# ML estimates for possibly hypothetical materials (not simulated directly)

film of Si<sub>3</sub>Pt on a-Al<sub>2</sub>O<sub>3</sub> by ML-r²SCAN (remark: a learned potential made the glass) -> work of adhesion W<sub>ad</sub> for rigid separation 1.84 J/m^2
film of Zn<sub>3</sub>Os on a-ZrO<sub>2</sub>, with 2 interfacial O atoms per nm² by ML-r²SCAN (remark: a learned potential made the glass) -> work of adhesion W<sub>ad</sub> for rigid separation 2.06 J/m^2
film of crystalline AuZr on a-HfO<sub>2</sub>, with 4.5 interfacial O atoms per nm² by ML-r²SCAN (remark: a learned potential made the glass) -> work of adhesion W<sub>ad</sub> for rigid separation 3.92 J/m^2
film of W<sub>3</sub>Ca on a-HfSiO<sub>4</sub> by ML-r²SCAN (remark: a learned potential made the glass) -> work of adhesion W<sub>ad</sub> for rigid separation 2.09 J/m^2
film of crystalline Nb<sub>3</sub>ZrC<sub>4</sub> on a-ZrO<sub>2</sub> by ML-r²SCAN (remark: a learned potential made the glass) -> work of adhesion W<sub>ad</sub> for rigid separation 1.84 J/m^2
film of crystalline HfLu on a-ZrO<sub>2</sub> by ML-r²SCAN (remark: a learned potential made the glass) -> work of adhesion W<sub>ad</sub> for rigid separation 5.09 J/m^2
Re3Hf on amorphous SiO2 by ML-r²SCAN (remark: a learned potential made the glass) -> work of adhesion W<sub>ad</sub> for rigid separation 2.36 J/m^2
film of crystalline RuC on a-ZrO<sub>2</sub>, with 7 interfacial O atoms per nm² by ML-r²SCAN (remark: a learned potential made the glass) -> work of adhesion W<sub>ad</sub> for rigid separation 2.66 J/m^2
film of W<sub>3</sub>Lu on a-HfO<sub>2</sub> by ML-r²SCAN (remark: a learned potential made the glass) -> work of adhesion W<sub>ad</sub> for rigid separation 3.46 J/m^2
film of largely disordered Nb<sub>3</sub>Hf on a-ZrO<sub>2</sub>, with 4.5 interfacial O atoms per nm² by ML-r²SCAN (remark: a learned potential made the glass) -> work of adhesion W<sub>ad</sub> for rigid separation 3.42 J/m^2
film of crystalline NbZr on a-Al<sub>2</sub>O<sub>3</sub>, with 4.5 interfacial O atoms per nm² by ML-r²SCAN (remark: a learned potential made the glass) -> work of adhesion W<sub>ad</sub> for rigid separation 2.63 J/m^2
film of Co<sub>3</sub>Y on a-SiO<sub>2</sub> by ML-r²SCAN (remark: a learned potential made the glass) -> work of adhesion W<sub>ad</sub> for rigid separation 2.17 J/m^2
film of WZn on a-HfSiO<sub>4</sub> by ML-r²SCAN (remark: a learned potential made the glass) -> work of adhesion W<sub>ad</sub> for rigid separation 0.69 J/m^2
film of crystalline Nb<sub>3</sub>TiN<sub>4</sub> on a-HfSiO<sub>4</sub> by ML-r²SCAN (remark: a learned potential made the glass) -> work of adhesion W<sub>ad</sub> for rigid separation 1.07 J/m^2
film of crystalline CuNi on a-Al<sub>2</sub>O<sub>3</sub> by ML-r²SCAN (remark: a learned potential made the glass) -> work of adhesion W<sub>ad</sub> for rigid separation 1.09 J/m^2
film of FeNi on a-Al<sub>2</sub>O<sub>3</sub> by ML-r²SCAN (remark: a learned potential made the glass) -> work of adhesion W<sub>ad</sub> for rigid separation 1.62 J/m^2
Sc3Nb on amorphous HfO2 by ML-r²SCAN (remark: a learned potential made the glass) -> work of adhesion W<sub>ad</sub> for rigid separation 4.15 J/m^2
film of largely disordered AlHf on a-ZrO<sub>2</sub>, with 2 interfacial O atoms per nm² by ML-r²SCAN (remark: a learned potential made the glass) -> work of adhesion W<sub>ad</sub> for rigid separation 3.76 J/m^2
film of crystalline RuMo on a-HfSiO<sub>4</sub> by ML-r²SCAN (remark: a learned potential made the glass) -> work of adhesion W<sub>ad</sub> for rigid separation 1.69 J/m^2
film of AuIr on a-SiO<sub>2</sub> by ML-r²SCAN (remark: a learned potential made the glass) -> work of adhesion W<sub>ad</sub> for rigid separation 0.10 J/m^2
film of InZn on a-Al<sub>2</sub>O<sub>3</sub> by ML-r²SCAN (remark: a learned potential made the glass) -> work of adhesion W<sub>ad</sub> for rigid separation 0.53 J/m^2
film of Ir<sub>3</sub>Ti on a-ZrO<sub>2</sub>, with 7 interfacial O atoms per nm² by ML-r²SCAN (remark: a learned potential made the glass) -> work of adhesion W<sub>ad</sub> for rigid separation 3.54 J/m^2
film of largely disordered CdSc on a-SiO<sub>2</sub> by ML-r²SCAN (remark: a learned potential made the glass) -> work of adhesion W<sub>ad</sub> for rigid separation 2.69 J/m^2
film of largely disordered PtSc on a-ZrO<sub>2</sub>, with 2 interfacial O atoms per nm² by ML-r²SCAN (remark: a learned potential made the glass) -> work of adhesion W<sub>ad</sub> for rigid separation 4.49 J/m^2
film of crystalline V<sub>3</sub>NbN<sub>4</sub> on a-ZrO<sub>2</sub> by ML-r²SCAN (remark: a learned potential made the glass) -> work of adhesion W<sub>ad</sub> for rigid separation 1.94 J/m^2
largely disordered AuZr on amorphous HfSiO4 by ML-r²SCAN (remark: a learned potential made the glass) -> work of adhesion W<sub>ad</sub> for rigid separation 2.47 J/m^2
crystalline PdRu on amorphous HfSiO4 by ML-r²SCAN (remark: a learned potential made the glass) -> work of adhesion W<sub>ad</sub> for rigid separation 0.80 J/m^2
film of CaMo on a-HfO<sub>2</sub>, with 7 interfacial O atoms per nm² by ML-r²SCAN (remark: a learned potential made the glass) -> work of adhesion W<sub>ad</sub> for rigid separation 2.94 J/m^2
film of CrZr on a-ZrO<sub>2</sub> by ML-r²SCAN (remark: a learned potential made the glass) -> work of adhesion W<sub>ad</sub> for rigid separation 3.91 J/m^2
film of crystalline Hf<sub>3</sub>CuN<sub>4</sub> on a-ZrO<sub>2</sub> by ML-r²SCAN (remark: a learned potential made the glass) -> work of adhesion W<sub>ad</sub> for rigid separation 2.59 J/m^2
film of crystalline W<sub>3</sub>TaC<sub>4</sub> on a-ZrO<sub>2</sub> by ML-r²SCAN (remark: a learned potential made the glass) -> work of adhesion W<sub>ad</sub> for rigid separation 1.93 J/m^2
film of Re<sub>3</sub>Bi on a-Al<sub>2</sub>O<sub>3</sub> by ML-r²SCAN (remark: a learned potential made the glass) -> work of adhesion W<sub>ad</sub> for rigid separation 0.15 J/m^2